crystal	symmetry	system	theory	surface energy [J/m2]
NaYS2	R-3m	(10-14) surface	ML-r2SCAN+rVV10	0.61
cubic Sc<sub>2</sub>CoRh	Fm-3m	(100) facet	ML-r2SCAN	2.10